Crystal  Space group  Case  Method  Remark  Result
Au2F8W  No. 12  -  ML-r2SCAN+rVV10  -  predicted band-gap energy 0.90 eV
Ho3Zn2Ni6B4  C2/c  -  ML-DFT (PBEsol)  4f levels left out  predicted band-gap energy 0.00 eV
a-Ga–Sb–S (9 at.% Ga, 16 at.% Sb and 75 at.% S)  -  -  ML-r2SCAN+D3  a learned potential made the glass  ΔE_form -0.16 eV per atom
cubic ScPt(110)/trigonal SiO2(01-11) interface  -  -  ML-r2SCAN+rVV10 with HSE06 band edges  this method failed a lab check  ΦBn 2.76 eV
cubic CdSe(110)/orthorhombic K2Se3(100) stack  -  -  ML-r2SCAN+rVV10 with HSE06 band edges  -  valence band lineup (CdSe measured from K2Se3) -0.06 eV
Gd3O8PdSc8  No. 140  -  ML-DFT (r2SCAN)  -  bare plasma frequency ωpl 2.11 eV
C5Ta6(201) surface  No. 65  -  ML-DFT (r2SCAN)  -  E_surf 1.95 J/m^2
Al2Ga3In(021) surface  No. 36  -  ML-DFT (r2SCAN)  -  E_surf 0.59 J/m^2
Cu2GaPr2  No. 127  -  ML-DFT (r2SCAN)  -  incompressibility 68 GPa
GaAs0.1875Sb0.8125/In0.5Al0.5As0.75Sb0.25 on GaSb(001)  -  -  ML-HSE06+SOC  this method failed a lab check  conduction band lineup (In0.5Al0.5As0.75Sb0.25 measured from GaAs0.1875Sb0.8125) 0.01 eV
B16Co15Cu  No. 6  -  ML-DFT (r2SCAN)  -  predicted band-gap energy 0.00 eV
MgMnO8V5  No. 6  -  ML-r2SCAN+U  -  me* 1.32 m0
monolayer ZrSe2 on CoSi2(110)  -  -  ML-r2SCAN+rVV10  -  unrelaxed work of adhesion 0.76 J/m^2
trigonal ThCu2P2(0001) grown on cubic InP(111)B, lattice match 3  -  -  ML-r2SCAN+rVV10  this method failed a lab check  ideal work of separation 1.29 J/m^2
BiInS3  No. 62  H_{i} defect  ML-hybrid DFT (HSE06)  further charges may be stable  ε(+/0) − Ev 2.15 eV
NiAl3V4O16  P1  V and Ni on each other's sites, charge: 0  ML-r2SCAN+U  -  formation energy of a close antisite pair 0.91 eV
F6MgZr  No. 148  -  ML-r2SCAN+U and HSE06  -  ε∞ 1.98
O3Ru2  No. 15  -  ML-DFT (r2SCAN)  -  modulus of elasticity in shear 113 GPa
amorphous silicon hafnium oxide (Si0.69Hf0.31O2)  -  -  ML-r2SCAN with HSE06's shift  a learned potential made the glass; this method failed a lab check  predicted Eg (Tauc) 6.25 eV
ScMnSiO5  C2/c  (100) surface  ML-DFT (r2SCAN)  -  E_vac − E_VBM 6.37 eV
S2Se3Y4(001) surface  No. 12  -  ML-DFT (PBEsol)  -  vacuum work function 3.66 eV
amorphous SiO2/HfO2 gate stack with 75% Sr–25% B oxide dipole layer  -  -  ML-DFT (r2SCAN)  a learned potential made the glass; this method failed a lab check; the HfO2 is largely crystalline  Vth shift -0.986 V
GaAs0.1875P0.8125/ZnS0.375Se0.625 on Si0.5Ge0.5(001)  -  -  ML-HSE06+SOC  this method failed a lab check  conduction band lineup (ZnS0.375Se0.625 measured from GaAs0.1875P0.8125) -0.02 eV
Y4InMo2N3O2  P4mm  -  ML-DFT (PBEsol)  -  modulus of elasticity in shear 83 GPa